Compound	Functional	Remark	Work of separation W_sep [J/m^2]
Fm-3m Pt(110) on P42/mnm GeO2(100)	ML-r²SCAN+rVV10	this method failed a lab check	0.9
rhombohedral RbSmSe2(10-14)/monoclinic V2Se9(110) stack	ML-r²SCAN+rVV10	this method failed a lab check	0.4
monoclinic LaTaO4(001)/cubic AlP(110) stack	ML-r²SCAN+rVV10	this method failed a lab check	1.3
orthorhombic PtSi(100)/orthorhombic CaZrO3(001) stack	ML-r²SCAN+rVV10	this method failed a lab check	1.9
trigonal HfTe2(0001)/orthorhombic CaNb2O4(010) stack	ML-r²SCAN+rVV10	this method failed a lab check	1.0
cubic KCl(110)/double perovskite Ca3WO6(10-1) stack	ML-r²SCAN+rVV10	this method failed a lab check	0.7
tetragonal Ti5Si4(001)/ferroelectric orthorhombic ZrO2(100) stack	ML-r²SCAN+rVV10	this method failed a lab check	2.2
bcc W(110)/tetragonal W2B(211) stack	ML-r²SCAN+rVV10	this method failed a lab check	6.3
cubic MgAu(111)/cubic Si(110) stack, lattice match 2	ML-r²SCAN+rVV10	this method failed a lab check	2.1
orthorhombic ZnSiN2(100)/marcasite-type CuSe2(101) stack	ML-r²SCAN+rVV10	this method failed a lab check	1.0
P42/nmc ZrO2(001) on P21/m HfSe3(001)	ML-r²SCAN+rVV10	this method failed a lab check	0.3
Pm-3m SrTiO3(110) on Cmcm SrSn(010)	ML-r²SCAN+rVV10	this method failed a lab check	1.1